Compound, Method, Remark, Result
amorphous Al₀.₇Ge₀.₃ON₀.₄₃/GaN, ML-r2SCAN with hybrid band edges, a learned potential made the glass; this method failed a lab check, CBO (Al₀.₇Ge₀.₃O₁N₀.₄₃ relative to GaN) 1.56 eV
amorphous Al₀.₇Ga₀.₃O₁.₂₉N₀.₁₄/single-layer WS₂, ML-r2SCAN with hybrid band edges, a learned potential made the glass; this method failed a lab check, CBO (Al₀.₇Ga₀.₃O₁.₂₉N₀.₁₄ relative to WS₂) 0.94 eV
amorphous Sr0.8Hf0.2O1.2 on InP, ML-r2SCAN with hybrid band edges, a learned potential made the glass; this method failed a lab check, CBO (Sr₀.₈Hf₀.₂O₁.₂ relative to InP) 2.05 eV
amorphous Al₀.₅Si₀.₅N₁.₁₇/single-layer MoTe₂, ML-r2SCAN with hybrid band edges, a learned potential made the glass; this method failed a lab check, CBO (Al₀.₅Si₀.₅N₁.₁₇ relative to MoTe₂) 1.25 eV
amorphous AlNdO₃/single-layer MoSe₂, ML-r2SCAN with hybrid band edges, a learned potential made the glass; this method failed a lab check; 4f levels left out, CBO (AlNdO₃ relative to MoSe₂) 2.83 eV
amorphous Ge₀.₈Si₀.₂O₂/4H-SiC, ML-r2SCAN with hybrid band edges, a learned potential made the glass; this method failed a lab check, CBO (Ge₀.₈Si₀.₂O₂ relative to 4H-SiC) 0.52 eV
amorphous Zr₀.₇Nb₀.₃O₂.₁₅/AlGaAs₂, ML-r2SCAN with hybrid band edges, a learned potential made the glass; this method failed a lab check, CBO (Zr₀.₇Nb₀.₃O₂.₁₅ relative to AlGaAs₂) 0.28 eV
amorphous Al0.7Zr0.3O1.65 on GaN, ML-r2SCAN with hybrid band edges, a learned potential made the glass; this method failed a lab check, CBO (Al₀.₇Zr₀.₃O₁.₆₅ relative to GaN) 2.24 eV
amorphous Ga₀.₈Al₀.₂O₁.₅/Ge, ML-r2SCAN with hybrid band edges, a learned potential made the glass; this method failed a lab check, CBO (Ga₀.₈Al₀.₂O₁.₅ relative to Ge) 0.65 eV
amorphous Ti₀.₉Mg₀.₁O₁.₉/InAs, ML-r2SCAN with hybrid band edges, a learned potential made the glass; this method failed a lab check, CBO (Ti₀.₉Mg₀.₁O₁.₉ relative to InAs) 2.02 eV
amorphous LuTaO₄/4H-SiC, ML-r2SCAN with hybrid band edges, a learned potential made the glass; this method failed a lab check, CBO (LuTaO₄ relative to 4H-SiC) 0.37 eV
amorphous Sc₀.₉Zr₀.₁O₁.₅₅/GaAs, ML-r2SCAN with hybrid band edges, a learned potential made the glass; this method failed a lab check, CBO (Sc₀.₉Zr₀.₁O₁.₅₅ relative to GaAs) 1.92 eV
amorphous Hf0.9Al0.1O1.95 on Si, ML-r2SCAN with hybrid band edges, a learned potential made the glass; this method failed a lab check, CBO (Hf₀.₉Al₀.₁O₁.₉₅ relative to Si) 1.55 eV
amorphous Y₀.₆N₀.₄O₁.₅/single-layer MoTe₂, ML-r2SCAN with hybrid band edges, a learned potential made the glass; this method failed a lab check, CBO (Y₀.₆N₀.₄O₁.₅ relative to MoTe₂) 1.85 eV
amorphous Al₂Sr₂O₅/single-layer MoS₂, ML-r2SCAN with hybrid band edges, a learned potential made the glass; this method failed a lab check, CBO (Al₂Sr₂O₅ relative to MoS₂) 3.45 eV
amorphous CaHfO₃/Si, ML-r2SCAN with hybrid band edges, a learned potential made the glass; this method failed a lab check, CBO (CaHfO₃ relative to Si) 1.61 eV
amorphous NbTaO5 on monolayer MoSe2, ML-r2SCAN with hybrid band edges, a learned potential made the glass; this method failed a lab check, CBO (NbTaO₅ relative to MoSe₂) 0.16 eV
amorphous AlTaO4 on InP, ML-r2SCAN with hybrid band edges, a learned potential made the glass; this method failed a lab check, CBO (AlTaO₄ relative to InP) 2.37 eV
amorphous Sc0.8Ho0.2O1.09N0.27 on InGaAs2, ML-r2SCAN with hybrid band edges, a learned potential made the glass; this method failed a lab check; 4f levels left out, CBO (Sc₀.₈Ho₀.₂O₁.₀₉N₀.₂₇ relative to InGaAs₂) 2.39 eV
amorphous In₀.₇Ga₀.₃O₁.₅/GaSb, ML-r2SCAN with hybrid band edges, a learned potential made the glass; this method failed a lab check, CBO (In₀.₇Ga₀.₃O₁.₅ relative to GaSb) -0.77 eV
amorphous Al₀.₆Sc₀.₄O₁.₅/Ge, ML-r2SCAN with hybrid band edges, a learned potential made the glass; this method failed a lab check, CBO (Al₀.₆Sc₀.₄O₁.₅ relative to Ge) 2.90 eV
amorphous Zr0.6Hf0.4O2 on GaSb, ML-r2SCAN with hybrid band edges, a learned potential made the glass; this method failed a lab check, CBO (Zr₀.₆Hf₀.₄O₂ relative to GaSb) 1.92 eV
amorphous AlPrO₃/single-layer WS₂, ML-r2SCAN with hybrid band edges, a learned potential made the glass; this method failed a lab check; 4f levels left out, CBO (AlPrO₃ relative to WS₂) 2.97 eV
amorphous Pr₀.₉Hf₀.₁O₁.₅₅/AlGaAs₂, ML-r2SCAN with hybrid band edges, a learned potential made the glass; this method failed a lab check; 4f levels left out, CBO (Pr₀.₉Hf₀.₁O₁.₅₅ relative to AlGaAs₂) 1.18 eV
amorphous Ge₀.₈Ta₀.₂O₂.₁/GaP, ML-r2SCAN with hybrid band edges, a learned potential made the glass; this method failed a lab check, CBO (Ge₀.₈Ta₀.₂O₂.₁ relative to GaP) 0.76 eV
amorphous Si0.7Ga0.3O1.85 on monolayer WSe2, ML-r2SCAN with hybrid band edges, a learned potential made the glass; this method failed a lab check, CBO (Si₀.₇Ga₀.₃O₁.₈₅ relative to WSe₂) 1.00 eV
amorphous Ga₀.₉Ti₀.₁O₁.₁₃N₀.₂₈/SiGe, ML-r2SCAN with hybrid band edges, a learned potential made the glass; this method failed a lab check, CBO (Ga₀.₉Ti₀.₁O₁.₁₃N₀.₂₈ relative to SiGe) -0.07 eV
amorphous Ca₀.₈Al₀.₂O₁.₁/SiGe₃, ML-r2SCAN with hybrid band edges, a learned potential made the glass; this method failed a lab check, CBO (Ca₀.₈Al₀.₂O₁.₁ relative to SiGe₃) 2.07 eV
amorphous Al₀.₅Ti₀.₅O₁.₅N₀.₁₇/GaN, ML-r2SCAN with hybrid band edges, a learned potential made the glass; this method failed a lab check, CBO (Al₀.₅Ti₀.₅O₁.₅N₀.₁₇ relative to GaN) 1.03 eV
amorphous Zr₀.₈La₀.₂O₁.₉/SiGe₃, ML-r2SCAN with hybrid band edges, a learned potential made the glass; this method failed a lab check, CBO (Zr₀.₈La₀.₂O₁.₉ relative to SiGe₃) 2.02 eV
amorphous Al₀.₅Zr₀.₅O₁.₀₇N₀.₄₆/SiGe, ML-r2SCAN with hybrid band edges, a learned potential made the glass; this method failed a lab check, CBO (Al₀.₅Zr₀.₅O₁.₀₇N₀.₄₆ relative to SiGe) 1.28 eV
amorphous Lu0.6Ti0.4O1.7 on monolayer MoS2, ML-r2SCAN with hybrid band edges, a learned potential made the glass; this method failed a lab check, CBO (Lu₀.₆Ti₀.₄O₁.₇ relative to MoS₂) 2.24 eV